Estimates for ideal, clean interfaces

Crystal & Theory & Remark & Result \\
\hline
Co₂FeSi(111)/YAg(111) interface & ML-estimated r²SCAN+rVV10 & - & work per unit area to separate the interface into two free surfaces 3.9 J m⁻² \\
Ca(111) on BaSO4(100) (baryte structure) & ML-estimated r²SCAN+rVV10 & this method failed a lab check: a work of adhesion's change between two substrates & reversible work per unit area to separate the interface into two free surfaces 1 J m⁻² \\
ZnAs(100)/SrWO₄(101) interface & ML-estimated r²SCAN+rVV10 & - & work per unit area to separate the interface into two free surfaces 0.4 J m⁻² \\
Os(0001) on a B-terminated rhenium diboride-type ReB₂(0001) substrate & ML-estimated r²SCAN+rVV10 & this method has passed no lab check, and failed one on pairs that react & reversible work per unit area to separate the interface into two free surfaces 4.6 J m⁻² \\
P21/c Ag2SiS3(10-1) on R-3m Sr2NBr(0001) & ML-estimated r²SCAN+rVV10 & - & work per unit area to separate the interface into two free surfaces 0.3 J m⁻² \\
Pnnm Ti2Se(110) on P63/mmc Zn(0001) & ML-estimated r²SCAN+rVV10 & - & work per unit area to separate the interface into two free surfaces 2.3 J m⁻² \\
Cs(110)/hexagonal BN(0001) interface & ML-estimated r²SCAN+rVV10 & this method failed a lab check: work of separation & work per unit area to separate the interface into two free surfaces 0.3 J m⁻² \\
Ti₃InN(100)/YCo₅(0001) interface & ML-estimated r²SCAN+rVV10 & - & work per unit area to separate the interface into two free surfaces 4.1 J m⁻² \\